Al$_2$Se$_2$SrTe$_2$ in R3 by ML-r2SCAN and r2SCAN+rVV10 => low-frequency dielectric constant 11
O$_4$PuSr in C2/m by ML-r2SCAN and HSE06 => low-frequency dielectric constant 16
Al$_2$FeS$_5$Zn in P2$_1$/c by ML-DFT-r2SCAN => low-frequency dielectric constant 8
Al$_2$Hg$_2$Se$_7$Zn$_2$ in P2$_1$ by ML-DFT-r2SCAN => low-frequency dielectric constant 12